Compound & Space group & System & Theory & Lattice heat conductivity [W/(m·K)] \\
\hline
orthorhombic Al$_3$Li$_{15}$S$_{15}$Sc$_2$ & Pnma & temperature: 300 K & ML-r²SCAN & 2.17 \\
hexagonal Nd$_3$O$_9$SmW & P6$_3$ & temperature: 300 K & ML-r²SCAN & 2.97 \\
trigonal AsGaGeSe & P3m1 & temperature: 300 K & ML-r2SCAN+rVV10 & 17.7 \\
C13H12ClNO2 & P-1 & at 300 K & ML-r²SCAN & 1.83 \\
orthorhombic AcEuO$_3$ & Pnma & temperature: 300 K & ML-r2SCAN+U & 1.94 \\
Lu4Al6Ga3Sb3W2O33 & Imma & at 300 K & ML-r²SCAN & 3.8 \\
orthorhombic Be$_3$CrN$_4$ & Pmn2$_1$ & temperature: 300 K & ML-r²SCAN & 54 \\
tetragonal La$_4$OPtS$_6$ & P4$_3$22 & temperature: 300 K & ML-r²SCAN & 1.19 \\
triclinic KS$_5$Se$_4$ & P$\bar{1}$ & temperature: 300 K & ML-r2SCAN+rVV10 & 0.52 \\
GeP3PbI & P-4m2 & at 300 K & ML-r²SCAN & 1.77 \\
rhombohedral Bi$_2$MgO$_6$Zr & R3 & temperature: 300 K & ML-r²SCAN & 2.42 \\
orthorhombic O$_2$Pb$_3$Se & Cmcm & temperature: 300 K & ML-r²SCAN & 1.41 \\
orthorhombic As$_2$InNaRb$_2$ & Ibam & temperature: 300 K & ML-r2SCAN+rVV10 & 1.48 \\
triclinic HfLa$_2$O$_{14}$P$_2$V$_3$ & P1 & temperature: 300 K & ML-r2SCAN+U & 2.31 \\
Li4Mg3Ti2N6 & C2/m & at 300 K & ML-r²SCAN & 8.5 \\
triclinic BaP$_{10}$Sn$_7$ & P1 & temperature: 300 K & ML-r²SCAN & 1.83 \\